Formula, Symmetry, System, Method, Result
RhLaC, P4_2/mmc, (112) facet, an ML model of the study of adsorption in HSE06+D4 (starting from r2SCAN's structures), adsorption energy of OH by HSE06+D4 -1.8 eV
Zn3Ca2Ge, Pmc2_1, (011) facet, ML-r²SCAN, adsorption energy of N by r2SCAN -0.6 eV